Compound  Symmetry  Theory  Result
ZnSnTe2 (zinc tin telluride)  C2/c  ML-r2SCAN  compression modulus 30.1 GPa
single-layer Sb2Te3 supported on W (110)  -  ML-r2SCAN+rVV10  unrelaxed work of separation W_sep 3.14 J m-2